ML-r2SCAN on a learned potential's paths predicts that Na migration by the interstitial mechanism in Na2GeS3 in Cmc21 (charge: 1, path: the easiest) has a migration barrier E_m of 0.16 eV.